These calculated values have been blurred a little, so none is exact

{"formula": "hexagonal La2O3", "case": "La vacancy", "xc": "approximate HSE06", "remark": "the host may rearrange around v_La(0); the host may rearrange around v_La(-1)", "thermodynamic charge transition level (0/-1) from the valence band [eV]": 1.24}
{"formula": "HfZrO4", "sg": "Pc", "case": "substitutional Y on the Hf site paired with the La_Hf substitutional defect at nearest-neighbour distance, an ordered alloy", "xc": "approximate HSE06", "remark": "the host may rearrange around La_Hf–Y_Hf(+2); the host may rearrange around La_Hf(+1); the host may rearrange around Y_Hf(+1)", "energy released by the reaction La_Hf(+1) + Y_Hf(+1) → La_Hf–Y_Hf(+2) [eV]": 1.27}
{"formula": "monoclinic ZrO2", "case": "F on O's site next to F on O's site", "xc": "approximate HSE06", "transition level for +1/0 relative to the VBM [eV]": 4.76}
{"formula": "SiGe, ordered as zinc blende (the real alloy is random)", "case": "As on Si's site next to interstitial F", "xc": "approximate HSE06", "remark": "As_Si–F_i(+2) can rearrange into a lower defect", "transition level above valence band (+2/0) [eV]": 0.61}
{"formula": "diamond cubic Si", "sg": "Fd-3m", "case": "nearest-neighbour pair of one Fe atom in an interstitial position and C substituting for Si", "xc": "approximate HSE06", "binding energy of the neutral pair [eV]": -0.12}
{"formula": "wurtzite GaN", "case": "N_i defect as a nearest neighbour of Sn substituting for Ga", "xc": "approximate HSE06", "fixed-charge binding energy (q = 0) [eV]": 0.9}
{"formula": "ZrSiO4", "sg": "I41/amd", "case": "La interstitial, q = +3, zircon-type", "xc": "approximate HSE06", "remark": "In r2SCAN a form with the displaced host atom further from the guest, or the host further rearranged, lies up to 0.2 eV below the lowest compact form", "migration barrier (along [0 0 1]) [eV]": 1.86}
{"formula": "zinc-blende BAs", "case": "extra H atom between lattice sites with As at a site normally held by B as its nearest neighbour", "xc": "approximate HSE06", "transition level for +1/0 relative to the VBM [eV]": 1.67}
{"formula": "monoclinic HfO2", "case": "Y_Hf-Y_Hf pair", "xc": "approximate HSE06", "transition level below conduction band (0/-1) [eV]": 5.08}
{"formula": "wurtzite AlN", "sg": "P63mc", "case": "vacant N site beside substitutional Y on the Al sublattice", "xc": "approximate HSE06", "complex binding energy, Y_Al(0) + v_N(+1) → Y_Al–v_N(+1) [eV]": 0.67}
{"formula": "rutile TiO2", "case": "Mg interstitial with charge +2", "xc": "approximate HSE06", "activation energy for migration (along [0 0 1]) [eV]": 0.41}
{"formula": "InGaZnO4", "sg": "P2/m", "case": "Al_Ga-N_O complex, an ordered alloy", "xc": "approximate HSE06", "remark": "Al_Ga–N_O(+4) has rearranged away from the named sites; Al_Ga–N_O(+4) may not be converged; N_O(+4) may not be converged", "binding energy for Al_Ga(0) + N_O(+4) → Al_Ga–N_O(+4) [eV]": 0.18}